Values estimated by a neural network for known or invented materials (not calculations).

Calculations on Cs2RbReO5 (No. 71) with ML-r²SCAN yield a predicted band gap of 2.83 eV.
With an ML model of a dielectric-dependent hybrid + SOC, we obtain for KTaO3/Ba0.5Pb0.5Hf0.25Ti0.75O3 on Ba0.5Sr0.5TiO3(001) (remark: this method failed a lab check) an electron barrier from the first layer into the second of -0.21 eV.
With ML-r²SCAN, we obtain for a (211) slab of La3AlBi (No. 123) a work function of 2.93 eV.
With ML-HSE06, we obtain for an Al substitutional on Mg in Mg6NbO8 (No. 13) (remark: further charges may be stable) a transition level above valence band (+1/0) of 1.82 eV.